Predictions of a model fitted to DFT:

With ML-r²SCAN, we obtain for AsPd₃Rh₃Au₅ (Immm) an estimated VBM–CBM gap of 0.00 eV. Calculations on InSiPS (Pmn21) with ML-r2SCAN+rVV10 yield an estimated VBM–CBM gap of 0.82 eV.